# Approximate values from a learned model for known or invented materials

Q: What does ML-r²SCAN give for amorphous SiO2/HfO2 with an oxide layer of 75% Dy and 25% Pm (remark: a learned potential made the glass; this method failed a lab check; the HfO2 is largely crystalline)?
A: The threshold shift is -0.430 V.

Q: What does ML-r²SCAN give for an amorphous SiO2–HfO2 dielectric stack incorporating a layer of Po–Ti–O with cation fractions of 75% Po and 25% Ti (remark: a learned potential made the glass; this method failed a lab check; the HfO2 is largely crystalline)?
A: The threshold shift is -0.826 V.

Task: estimate the ML-r²SCAN result for a-SiO2/a-HfO2 (Gd oxide layer, 3.6×10¹⁴ cations cm⁻²) (remark: a learned potential made the glass; this method failed a lab check; the HfO2 is largely crystalline).
Answer: threshold shift -0.446 V

Task: estimate the ML-r²SCAN result for an amorphous SiO2–HfO2 dielectric stack incorporating a layer of Be–Rb–O with cation fractions of 75% Be and 25% Rb (remark: a learned potential made the glass; this method failed a lab check; the HfO2 is largely crystalline).
Answer: threshold shift -0.564 V

Q: What does ML-r²SCAN give for an amorphous SiO2–HfO2 dielectric stack incorporating a layer of Zr–P–O with cation fractions of 75% Zr and 25% P (remark: a learned potential made the glass; this method failed a lab check; the HfO2 is largely crystalline)?
A: The threshold shift is -0.179 V.

Q: What does ML-r²SCAN give for an amorphous SiO2–HfO2 dielectric stack incorporating a layer of Rb–Mo–O with cation fractions of 75% Rb and 25% Mo (remark: a learned potential made the glass; this method failed a lab check; the HfO2 is largely crystalline)?
A: The threshold shift is -1.651 V.

Task: estimate the ML-r²SCAN result for an amorphous SiO2–HfO2 dielectric stack incorporating a layer of Bi–V–O with cation fractions of 50% Bi and 50% V (remark: a learned potential made the glass; this method failed a lab check; the HfO2 is largely crystalline).
Answer: threshold shift -0.458 V

Task: estimate the ML-r²SCAN result for an amorphous SiO2–HfO2 dielectric stack incorporating a layer of Li–Ce–O with cation fractions of 75% Li and 25% Ce (remark: a learned potential made the glass; this method failed a lab check; the HfO2 is largely crystalline).
Answer: threshold shift -0.840 V

Q: What does ML-r²SCAN give for an amorphous SiO2–HfO2 dielectric stack incorporating a layer of Nd–Sr–O with cation fractions of 75% Nd and 25% Sr (remark: a learned potential made the glass; this method failed a lab check; the HfO2 is largely crystalline)?
A: The threshold shift is -0.774 V.

Task: estimate the ML-r²SCAN result for an amorphous SiO2–HfO2 dielectric stack incorporating a layer of Ac–Li–O with cation fractions of 75% Ac and 25% Li (remark: a learned potential made the glass; this method failed a lab check; the HfO2 is largely crystalline).
Answer: threshold shift -0.701 V

Task: estimate the ML-r²SCAN result for amorphous SiO2/HfO2 with an oxide layer of 75% Ba and 25% Lu (remark: a learned potential made the glass; this method failed a lab check; the HfO2 is largely crystalline).
Answer: threshold shift -1.128 V

Q: What does ML-r²SCAN give for an amorphous SiO2–HfO2 dielectric stack incorporating a layer of Ca–Cs–O with cation fractions of 50% Ca and 50% Cs (remark: a learned potential made the glass; this method failed a lab check; the HfO2 is largely crystalline)?
A: The threshold shift is -1.590 V.